Calculated results with some random noise added

corundum (alumina), Y_Al–Ti_Al complex by approximate hybrid DFT (HSE06) -> pairing energy (positive = bound) for (Ti_Al-Y_Al)⁺¹ from Ti_Al⁺¹ + Y_Al⁰ 0.06 eV
B1 magnesium oxide, V_Mg–B_Mg complex by approximate hybrid DFT (HSE06) (remark: at or just beyond a band edge in HSE06) -> (-1/-3) CTL above the VBM 6.55 eV